{"compound": "Cd3V2O8", "space_group": "R-3m", "method": "ML-DFT-r2SCAN", "average phonon frequency ⟨ω⟩ [1/cm]": 349}
{"compound": "Hf7O11N2", "space_group": "P1, No. 1", "method": "ML-r²SCAN shifted to the HSE06 gap", "E_onset (direct absorption, α = 1/μm) [eV]": 4.95}